All results below come from a machine-learned surrogate that estimates what the named method would give; none is a calculation or measurement. Some random noise has been added.

The neutral complex binding energy for a complex of the Pt-on-Si substitution and substitutional Ba on the Si site at nearest-neighbour separation in Si, according to estimated HSE06, is about 1.23 eV.
Next is a film of Ag(111) on Ti2N(101) (anti-rutile structure) with 6.2 S atoms per square nanometre at the interface (remark: this method has passed no lab check, and failed one on pairs that react), where estimated r2SCAN+rVV10 puts the relaxed work of separation (cost per unit area of detaching the film, with the impurity on the more favourable face) at 0.87 J/m².
Q: What is the estimated r2SCAN+rVV10 work of separation (relaxed, with the impurity staying on whichever surface gives the lower energy) for Rh(001) on fluorite-type ThO2(111) with a sheet density of 1.3e15 F atoms per cm² trapped beneath the film (remark: this method failed a lab check: a work of adhesion's change between two substrates)? A: 1.5 J/m2.
System: the 1NN complex of one Co atom in place of a host C atom with an extra Ti atom between lattice sites in C; functional: estimated HSE06; pair binding strength (energy by which the neutral pair lies below its separate neutral constituents): 5.3 eV.
The pairwise binding energy that estimated HSE06 assigns to the O_i defect as a nearest neighbour of interstitial Au in bulk 2H-MoS2 (remark: all defects neutral) is 0.2 eV.
In the case of a pair of adjacent defects in SiGe, ordered as zinc blende (the real alloy is random) comprising W on the Si sublattice and the Ni interstitial, the binding energy (cost of moving the two defects far apart, all species neutral) from estimated HSE06 is 1.60 eV.
The predicted pair stabilization energy (energy saved by combining two neutral defects into a neutral complex) for a defect pair in SiGe (F-43m) with interstitial Li next to a single S atom replacing Ge, using estimated HSE06, is about 0.8 eV.
The pair binding energy obtained with estimated HSE06 for a single Al interstitial immediately neighbouring a single Hf interstitial in Ge (remark: all defects neutral) is about 1.3 eV.
Property: best-site segregation energy (interface minus semiconductor interior); system: the Ga_Ge substitutional defect at the plane of contact between TiAl3 and Ge(001) (remark: an idealized interface); estimated r2SCAN value: -1.17 eV.
Using estimated HSE06, we find that the binding energy (neutral pair relative to its separate neutral parts, positive if bound) for Fe at an interstitial site next to an extra Fe atom between lattice sites in germanium is 1.71 eV.
Estimated r2SCAN | Te at a site normally held by Ge in the interfacial region of HfRh (relaxed from COD 1522742)/Ge(001) (remark: an idealized interface) | segregation energy (best interface site versus semiconductor bulk, negative values favour pile-up) | -2.6 eV
